Estimated by a model fitted to DFT

Compound & Theory & Remark & Interfacial work of separation [J/m^2] \\
\hline
hexagonal C (0001) on an orthorhombic Sr$_{2}$Si (100) substrate & ML-r2SCAN+rVV10 & this method failed a lab check: work of separation & 0.62 \\
cubic C (110) on an orthorhombic InOF (101) substrate & ML-r2SCAN+rVV10 & - & 1.94 \\
Pm-3m VIr3(110) on I4/mmm Sr3Ti2O7(001) & ML-r2SCAN+rVV10 & this method failed a lab check: work of separation & 1.43 \\
hexagonal Zr (0001) on a hexagonal Ti (0001) substrate & ML-r2SCAN+rVV10 & - & 3.9 \\
tetragonal ZrH$_{2}$ (101) on a trigonal PtSe$_{2}$ (0001) substrate & ML-r2SCAN+rVV10 & - & 0.94 \\
cubic NiAl (111) on a rhombohedral SmSI (0001) substrate & ML-r2SCAN+rVV10 & this method failed a lab check: work of separation & 0.53 \\
I4/mmm TaNi2(001) on I4/mcm Zr2Si(001) & ML-r2SCAN+rVV10 & - & 4.22 \\
hexagonal NbN (10$\bar{1}$1) on a rhombohedral BiFeO$_{3}$ (11$\bar{2}$0) substrate & ML-r2SCAN+rVV10 & this method failed a lab check: work of separation & 3.15 \\
monoclinic HfO$_{2}$ (10$\bar{1}$) on a rhombohedral MgCN$_{2}$ (01$\bar{1}$2) substrate & ML-r2SCAN+rVV10 & - & 1.49 \\
I4/mcm Ta2Ni(110) on Pmmn TaNi3(100) & ML-r2SCAN+rVV10 & - & 5.5 \\
cubic TmAu (110) on a cubic CsCl (100) substrate & ML-r2SCAN+rVV10 & this method failed a lab check: work of separation & 0.59 \\
β-WP$_{2}$ (010) on a pyrite-type PdAs$_{2}$ (100) substrate & ML-r2SCAN+rVV10 & - & 1.43 \\